Neural-network predictions for materials that may not exist (not calculations):

[ML-r²SCAN] Ba4Zr7In5Sb14Pt7 in #160: optical dielectric constant (imaginary part, 633 nm) = 18.1